Surrogate-model predictions for real and hypothetical materials:

When amorphous Si84Al10W6 oxide is calculated with ML-r2SCAN meta-GGA (remark: a learned potential made the glass), the dielectric constant κ (static) is 4.18.
When amorphous Te$_{0.5}$Sn$_{0.36}$Ge$_{0.14}$ is calculated with ML-r2SCAN meta-GGA (remark: a learned potential made the glass), the dielectric constant κ (static) is 40.4.
When amorphous In$_{0.47}$Ge$_{0.4}$Se$_{0.13}$ is calculated with ML-r2SCAN meta-GGA (remark: a learned potential made the glass), the dielectric constant κ (static) is 28.1.
When amorphous Ga$_{0.55}$Mg$_{0.26}$Si$_{0.19}$O$_{1.47}$ is calculated with ML-r2SCAN meta-GGA (remark: a learned potential made the glass), the dielectric constant κ (static) is 9.4.
We ran ML-r2SCAN meta-GGA on amorphous Mg72Zn14Mo14 oxide (remark: a learned potential made the glass) and found that its dielectric constant κ (static) is 12.6.
When amorphous Ge$_{0.42}$Si$_{0.3}$Te$_{0.28}$ is calculated with ML-r2SCAN meta-GGA (remark: a learned potential made the glass), the dielectric constant κ (static) is 19.4.
When amorphous silicon titanium yttrium oxynitride (Si$_{0.67}$Ti$_{0.2}$Y$_{0.13}$O$_{1.407}$N$_{0.352}$) is calculated with ML-r2SCAN meta-GGA (remark: a learned potential made the glass), the dielectric constant κ (static) is 9.2.
When H-B-Al-N glass (17 at.% B, 17 at.% Al and 16 at.% N, balance H, ρ = 1.978 g/cm³) is calculated with ML-r2SCAN meta-GGA (remark: a learned potential made the glass), the dielectric constant κ (static) is 6.62.
We ran ML-r2SCAN meta-GGA on amorphous In$_{0.4}$Se$_{0.36}$Ge$_{0.24}$ (remark: a learned potential made the glass) and found that its dielectric constant κ (static) is 26.4.
When amorphous Ge$_{0.54}$Se$_{0.29}$S$_{0.12}$Sb$_{0.05}$ is calculated with ML-r2SCAN meta-GGA (remark: a learned potential made the glass), the dielectric constant κ (static) is 21.7.
We ran ML-r2SCAN meta-GGA on amorphous Te$_{0.64}$Sb$_{0.2}$Ge$_{0.09}$As$_{0.07}$ (remark: a learned potential made the glass) and found that its dielectric constant κ (static) is 38.1.
We ran ML-r2SCAN meta-GGA on amorphous P$_{0.93}$La$_{0.07}$O$_{2.43}$ (remark: a learned potential made the glass) and found that its dielectric constant κ (static) is 5.84.
We ran ML-r2SCAN meta-GGA on amorphous P$_{0.54}$Ge$_{0.26}$Se$_{0.16}$Sn$_{0.04}$ (remark: a learned potential made the glass) and found that its dielectric constant κ (static) is 17.0.
We ran ML-r2SCAN meta-GGA on amorphous silicon boron oxynitride (Si$_{0.55}$B$_{0.45}$O$_{0.659}$N$_{0.744}$) (remark: a learned potential made the glass) and found that its dielectric constant κ (static) is 5.30.
We ran ML-r2SCAN meta-GGA on amorphous In$_{0.84}$Ga$_{0.08}$Hf$_{0.08}$O$_{1.54}$ (remark: a learned potential made the glass) and found that its dielectric constant κ (static) is 16.4.
When amorphous Al$_{0.61}$Bi$_{0.39}$O$_{x}$ is calculated with ML-r2SCAN meta-GGA (remark: a learned potential made the glass), the dielectric constant κ (static) is 15.1.
When amorphous Zn78Sn12Si10 oxide is calculated with ML-r2SCAN meta-GGA (remark: a learned potential made the glass), the dielectric constant κ (static) is 12.2.
When amorphous Al$_{0.38}$Zn$_{0.31}$Si$_{0.31}$O$_{1.5}$ is calculated with ML-r2SCAN meta-GGA (remark: a learned potential made the glass), the dielectric constant κ (static) is 7.8.
We ran ML-r2SCAN meta-GGA on amorphous Ti$_{0.71}$Ba$_{0.29}$O$_{1.71}$ (remark: a learned potential made the glass) and found that its dielectric constant κ (static) is 21.1.
We ran ML-r2SCAN meta-GGA on amorphous silicon boron oxynitride (Si$_{0.74}$B$_{0.26}$O$_{0.994}$N$_{0.584}$) (remark: a learned potential made the glass) and found that its dielectric constant κ (static) is 4.95.
When amorphous B$_{0.45}$W$_{0.32}$Ba$_{0.23}$O$_{1.86}$ is calculated with ML-r2SCAN meta-GGA (remark: a learned potential made the glass), the dielectric constant κ (static) is 8.2.
When amorphous Ti$_{0.65}$Te$_{0.22}$Ge$_{0.13}$O$_{x}$ is calculated with ML-r2SCAN meta-GGA (remark: a learned potential made the glass), the dielectric constant κ (static) is 22.5.
When amorphous C75S20N5 at 2.903 g/cm³ is calculated with ML-r2SCAN meta-GGA (remark: a learned potential made the glass), the dielectric constant κ (static) is 11.8.
We ran ML-r2SCAN meta-GGA on amorphous Ga$_{0.51}$Hf$_{0.32}$Pb$_{0.17}$O$_{1.57}$ (remark: a learned potential made the glass) and found that its dielectric constant κ (static) is 15.9.
We ran ML-r2SCAN meta-GGA on amorphous Al$_{0.54}$Si$_{0.33}$Ca$_{0.13}$O$_{1.6}$ (remark: a learned potential made the glass) and found that its dielectric constant κ (static) is 7.15.
We ran ML-r2SCAN meta-GGA on amorphous P51La19Y16B14 oxynitride with 41% N (remark: a learned potential made the glass) and found that its dielectric constant κ (static) is 12.2.
When amorphous Zr$_{0.47}$Hf$_{0.33}$Si$_{0.2}$O$_{x}$ is calculated with ML-r2SCAN meta-GGA (remark: a learned potential made the glass), the dielectric constant κ (static) is 17.0.
When amorphous Zr$_{0.84}$Ge$_{0.16}$O$_{x}$ is calculated with ML-r2SCAN meta-GGA (remark: a learned potential made the glass), the dielectric constant κ (static) is 20.8.
We ran ML-r2SCAN meta-GGA on amorphous Hf96Bi4 oxynitride with 50% N (remark: a learned potential made the glass) and found that its dielectric constant κ (static) is 25.5.
We ran ML-r2SCAN meta-GGA on amorphous Ge7Te78S15 (remark: a learned potential made the glass) and found that its dielectric constant κ (static) is 31.2.
We ran ML-r2SCAN meta-GGA on amorphous Ge$_{0.91}$Zn$_{0.09}$O$_{1.91}$ (remark: a learned potential made the glass) and found that its dielectric constant κ (static) is 6.29.
We ran ML-r2SCAN meta-GGA on amorphous Ga22Sb4Se71Te3 (remark: a learned potential made the glass) and found that its dielectric constant κ (static) is 13.9.